A fitted model's guesses for possibly hypothetical materials:

formula & symmetry & method & estimated E$_{gap}$ [eV] \\
\hline
Zr2Ni3Ge4 & Cmce & ML-r2SCAN & 0.0 \\
Nb$_2$MoS$_6$ & C2/m, monoclinic & ML-r²SCAN+rVV10 & 0.0 \\